Surrogate-model predictions

Task: estimate the ML-predicted r²SCAN+rVV10 result for a PtGeSe(010) (Pca21)/MgO(100) (Fm-3m) stack.
Answer: work of separation W_sep 0.45 J/m²